A fitted model's guesses for known or invented materials (not calculations)

[ML-r2SCAN and HSE06] ordered Sr0.5Ba0.5F3 [P-1]: static dielectric constant = 13.8
[ML-r2SCAN] TiRh3 on InAlP2(001): interface energy = -0.20 J/m2
[ML-r2SCAN+U] Zn2TiF8 (zinc titanium fluoride) [C2/m]: hole effective mass = 3.23 m_e
[ML-r2SCAN] Mg3Be9Si2O16 [P2/c]: hole effective mass = 4.3 m_e
[ML-r2SCAN+U] Mg2TiO4 (magnesium titanium oxide) [Pnma], (010) surface plane: ionization energy = 6.67 eV
[ML-r2SCAN] La4CoAg8Pt6Rh [Cm]: plasma frequency = 2.66 eV
[ML-r2SCAN+rVV10] Fm-3m NiSi2(111) on P-4m2 Si3Ge(112) [diamond structure (110)] (remark: this method failed a lab check): W_sep = 2.18 J/m2
[ML-PBEsol] Ba3Ge2 [P4/mbm]: intrinsic resistivity at 300 K = 201 μΩ cm
[ML-r2SCAN+U and PBEsol+U] V9BiSb3P3O36 [Cm]: electronic contribution to the dielectric constant = 4.53
[ML-r2SCAN] Mg24Si9.1Ti8.3O58.7 glass (remark: a learned potential made the glass): formation energy = -2.97 eV atom⁻¹
[ML-r2SCAN] (112)-oriented Si5Rh6Au9 surface [I4/mmm]: electron work function = 4.91 eV
[ML-r2SCAN+rVV10] two-layer RuFeI5 slab (remark: this method failed a lab check): work of separation W_sep = 0.232 J/m2
[ML-r2SCAN] GdAg2 intermetallic [I4/mmm]: heat of formation = -0.26 eV atom⁻¹
[ML-r2SCAN+rVV10] NbAs2(20-1) [C2/m] deposited on SnS(100) [Pnma] (remark: this method failed a lab check): W_sep = 0.56 J/m2
[ML-PBEsol] Y7Mg2Zr33C37 (yttrium magnesium zirconium carbide) [P6_3/mmc]: heat of formation = -0.77 eV atom⁻¹
[an ML model of a learned potential] amorphous Ge21As45Se21Te13: mass per unit volume = 4.68 g/cm3
[ML-r2SCAN with HSE06 band edges] CdSiP2 [I-42d], point defect O_P, defect formation energy minimized over growth conditions (remark: further charges may be stable): defect formation energy with EF halfway between the VBM and CBM = 2.04 eV
[ML-r2SCAN] MgZrO3 (magnesium zirconium oxide) [Cmcm], (010) surface plane: specific surface energy = 1.02 J/m2
[ML-r2SCAN+rVV10] CsAgSe4 [P212121], at 300 K: lattice thermal conductivity κl in the absence of isotopic disorder = 0.44 W/(m·K)
[an ML model of a learned potential] Si31.1Mg5.5O54.5N8.9 glass: mass per unit volume = 2.43 g/cm3
[ML-r2SCAN+rVV10 with HSE06 band edges] ZrSi(010) [Cmcm]/GaF3(0001) [R-3c] interface, coincidence cell 2 (remark: this method failed a lab check): n-type Schottky barrier = 1.30 eV
[ML-r2SCAN] VCoSi/6H-SiC(000-1) Schottky junction: interface energy = 2.68 J/m2
[ML-r2SCAN with HSE06's shift] amorphous Ta52Hf29Zr19 oxide (remark: a learned potential made the glass; this method failed a lab check): estimated Tauc gap = 4.80 eV
[ML-r2SCAN] Mn2Li [I4/mcm], (332) surface: electron work function = 3.44 eV